Machine-learning estimates, not calculations

Compound & Space group & Case & Theory & Remark & Result \\
\hline
monoclinic HfO2 & P21/c & nearest-neighbor pair of a Na atom at an interstitial site and substitutional S on the O sublattice & ML-HSE06 & shallow levels aren't counted & transition level above valence band (0/-1) 5.34 eV \\
4H-SiC & - & Ge on C's site next to Ge on Si's site & estimated HSE06 & shallow levels aren't counted & +1/0 ionization level above the VBM 0.37 eV \\
diamond cubic Si & Fd-3m & complex of N in place of one Si atom and a Pd_Si substitution & estimated HSE06 & shallow levels aren't counted & ε(0/-1) above the valence band maximum 0.62 eV \\
wurtzite AlN & - & B on Al's site next to interstitial Co & ML-HSE06 & shallow levels aren't counted & +3/+2 level, VBM-referenced 0.35 eV \\
HfZrO4 & Pc & substitutional Mg on the Zr sublattice paired with the Hf vacancy, an ordered alloy & surrogate HSE06 & shallow levels aren't counted & transition level above valence band (0/-1) 1.39 eV \\